Machine-learning estimates, not calculations

| formula | functional | remark | result |
|---|---|---|---|
| SrZn$_{2}$As$_{2}$ (0001) (P-3m1) covered by C (0001) (P6$_{3}$/mmc) | surrogate r²SCAN+rVV10 | this method failed a lab check: work of separation | work of separation (WoS) 0.33 J/m2 |
| Li (100) (Im-3m) covered by Tm (0001) (P6$_{3}$/mmc) | surrogate r²SCAN+rVV10 | - | work of separation (WoS) 1.44 J/m2 |
| TaAs$_{2}$ (20-1) (C2/m) covered by Nb$_{2}$AlC (0001) (P6$_{3}$/mmc) | surrogate r²SCAN+rVV10 | - | work of separation (WoS) 3.92 J/m2 |
| GeAsSe (001) (Pnna) covered by BeS (110) (F-43m) | surrogate r²SCAN+rVV10 | - | work of separation (WoS) 0.21 J/m2 |
| RuAl(110) on Li2O(110) (antifluorite structure) | surrogate r²SCAN+rVV10 | this method failed a lab check: a work of adhesion's change between two substrates | interfacial cleavage energy 1.41 J/m2 |
| Ga$_{2}$O$_{3}$ (0001) (R-3c) covered by PrB$_{6}$ (111) (Pm-3m) | surrogate r²SCAN+rVV10 | this method failed a lab check: work of separation | work of separation (WoS) 1.35 J/m2 |
| P63/mmc Tb(0001) on Fddd TiSi2(010) | surrogate r²SCAN+rVV10 | - | work of separation (WoS) 3.19 J/m2 |
| GaPO$_{4}$ (0001) (P3$_{1}$21) covered by PtSe$_{2}$ (0001) (P-3m1) | surrogate r²SCAN+rVV10 | this method failed a lab check: work of separation | work of separation (WoS) 0.32 J/m2 |
| CaAgAs (0001) (P-62m) covered by Nb$_{3}$Ge (111) (Pm-3n) | surrogate r²SCAN+rVV10 | this method failed a lab check: work of separation | work of separation (WoS) 1.48 J/m2 |
| MoO$_{2}$ (001) (P4$_{2}$/mnm) covered by Mo$_{5}$Si$_{3}$ (100) (I4/mcm) | surrogate r²SCAN+rVV10 | - | work of separation (WoS) 2.94 J/m2 |
| YSi$_{2}$ (001) (I4$_{1}$/amd) covered by Nb$_{3}$Sn (100) (Pm-3n) | surrogate r²SCAN+rVV10 | - | work of separation (WoS) 3.09 J/m2 |
| P6222 NbSi2(10-10) on F-43m HfPdSn(100) | surrogate r²SCAN+rVV10 | this method failed a lab check: work of separation | work of separation (WoS) 3.09 J/m2 |
| Zr$_{5}$Si$_{3}$ (10-10) (P6$_{3}$/mcm) covered by Mo$_{2}$N (100) (I4$_{1}$/amd) | surrogate r²SCAN+rVV10 | - | work of separation (WoS) 3.68 J/m2 |
| Cu$_{3}$Au (111)/NaCl (110) (rock salt structure) | surrogate r²SCAN+rVV10 | this method failed a lab check: a work of adhesion's change between two substrates | interfacial cleavage energy 0.57 J/m2 |
| Cu(111) on BaSO4(100) (baryte structure) | surrogate r²SCAN+rVV10 | this method failed a lab check: a work of adhesion's change between two substrates | interfacial cleavage energy 0.52 J/m2 |
| ZnTe (100) (F-43m) covered by NbGe$_{2}$ (0001) (P6$_{2}$22) | surrogate r²SCAN+rVV10 | this method failed a lab check: work of separation | work of separation (WoS) 1.21 J/m2 |
| orthorhombic TaB(111)/rhombohedral BaSnF6(10-10) | surrogate r²SCAN+rVV10 | this method failed a lab check: work of separation | work of separation (WoS) 1.48 J/m2 |
| TiAl$_{3}$ (001) (I4/mmm) covered by Zr$_{3}$Te (100) (I-4) | surrogate r²SCAN+rVV10 | - | work of separation (WoS) 2.66 J/m2 |
| MoSi$_{2}$ (110) (I4/mmm) covered by Tm (10-10) (P6$_{3}$/mmc) | surrogate r²SCAN+rVV10 | - | work of separation (WoS) 3.36 J/m2 |
| MgGeN$_{2}$ (010) (Pna2$_{1}$) covered by Ti$_{3}$Ge (101) (I-4) | surrogate r²SCAN+rVV10 | this method failed a lab check: work of separation | work of separation (WoS) 3.2 J/m2 |
| Ru (10-10) (P6$_{3}$/mmc) covered by Au (100) (Fm-3m) | surrogate r²SCAN+rVV10 | - | work of separation (WoS) 3.33 J/m2 |
| CuPd(110) on Co-ended CoSi(111) (FeSi structure) | surrogate r²SCAN+rVV10 | this method has passed no lab check, and failed one on pairs that react | interfacial cleavage energy 3.4 J/m2 |
| CdAs$_{2}$ (110) (I4$_{1}$22) covered by NbP (001) (I4$_{1}$md) | surrogate r²SCAN+rVV10 | this method failed a lab check: work of separation | work of separation (WoS) 2.94 J/m2 |
| Cu (111)/W$_{2}$B (101) (CuAl2 structure) | surrogate r²SCAN+rVV10 | this method has passed no lab check, and failed one on pairs that react | interfacial cleavage energy 3.93 J/m2 |
| TaSb$_{2}$ (20-1) (C2/m) covered by Bi$_{3}$Se$_{4}$ (0001) (R-3m) | surrogate r²SCAN+rVV10 | - | work of separation (WoS) 0.31 J/m2 |
| Pt (001)/TaC (110) (rock salt structure) | surrogate r²SCAN+rVV10 | this method has passed no lab check, and failed one on pairs that react | interfacial cleavage energy 4.96 J/m2 |
| Cu (111)/ScB$_{2}$ (10−11) (aluminium diboride structure) | surrogate r²SCAN+rVV10 | this method has passed no lab check, and failed one on pairs that react | interfacial cleavage energy 3.08 J/m2 |
| MgSe (100) (Fm-3m) covered by TiTe$_{2}$ (0001) (P-3m1) | surrogate r²SCAN+rVV10 | this method failed a lab check: work of separation | work of separation (WoS) 0.27 J/m2 |
| AlGa$_{3}$N$_{4}$ (010) (Cm) [wurtzite (11-20)] covered by CaSb$_{2}$O$_{6}$ (10-12) (P-31m) | surrogate r²SCAN+rVV10 | - | work of separation (WoS) 1.63 J/m2 |
| CdZnTe$_{2}$ (100) (P-4m2) [zincblende (110)] covered by Ru (10-10) (P6$_{3}$/mmc) | surrogate r²SCAN+rVV10 | this method failed a lab check: work of separation | work of separation (WoS) 2.11 J/m2 |
| Ti$_{3}$Se$_{4}$ (10-10) (P6$_{3}$/m) covered by RuAl (110) (Pm-3m) | surrogate r²SCAN+rVV10 | - | work of separation (WoS) 1.89 J/m2 |
| BeTe (110) (F-43m) covered by Ta$_{2}$Se$_{3}$ (10-1) (P2$_{1}$/m) | surrogate r²SCAN+rVV10 | this method failed a lab check: work of separation | work of separation (WoS) 0.27 J/m2 |